Formula	Theory	Remark	V_th shift [V]
amorphous SiO2/HfO2 gate stack with 50% Sc–50% Y oxide dipole layer	ML-DFT-r2SCAN	a learned potential made the glass; this method failed a lab check; the HfO2 is largely crystalline	-0.261